formula, symmetry, functional, ΔHf [eV atom⁻¹]
Ca₂Re₃O₈, #65, ML-DFT-HSE06, -1.97
SrRu(PO₄)₂, #12, ML-DFT-r2SCAN, -2.33
PdBiGa, #31, ML-r2SCAN+rVV10, -0.30
NiCu₂Sb, #122, ML-r2SCAN+rVV10, 0.02
Ba₂CaPt₂, #71, ML-DFT-r2SCAN, -0.78
Mg₃AsN, #148, ML-HSE06+D3, -0.77
Ni₂₄Mo₃C₂N₃, #59, ML-DFT-r2SCAN, -0.01
KCuPaS₄, #162, ML-DFT-r2SCAN, -1.28
Rb₃Cu₂HgCl₉, #164, ML-DFT-r2SCAN, -1.40
PuTl₃Cu₂Br₃Cl₆, #65, ML-r2SCAN+rVV10, -1.27
Ti₇Cd₄N₅, #8, ML-DFT-r2SCAN, -1.28
LiBe₂AlTeSe₃, #31, ML-r2SCAN+rVV10, -0.94
SrPdZnRu₂, #119, ML-DFT-r2SCAN, -0.08
Sc₄ZnGeN₂, #15, ML-DFT-r2SCAN, -1.30
Sn₄P₂Se, #12, ML-r2SCAN+rVV10, -0.13
CdGa₂HfN₄, #31, ML-r2SCAN+rVV10, -0.81